Machine-learning estimates, not calculations

* 4H-SiC [P6_3mc, No. 186], C-vacancy-assisted migration of C-site Y, charge state +3: ML-predicted r²SCAN migration barrier 4.49 eV